H23C21S4N4 (P21/c); ML-HSE06 with spin-orbit coupling where it matters, over all directions; mean electron effective mass: 5.9 m_e
Li2Cr2TiS6 (C2/m); ML-r2SCAN; mean electron effective mass: 2.52 m_e